Values estimated by a neural network for known or invented materials (not simulated directly):

Calculations on orthorhombic AgFe2S2 (space group Cmcm, orthorhombic) with ML-r²SCAN yield a bulk modulus of 60 GPa.

Calculations on tetragonal ZrS (001) on a cubic SrS (100) substrate, coincidence cell 2 with ML-r²SCAN+rVV10 (remark: this method failed a lab check) yield a work of separation of 0.45 J/m².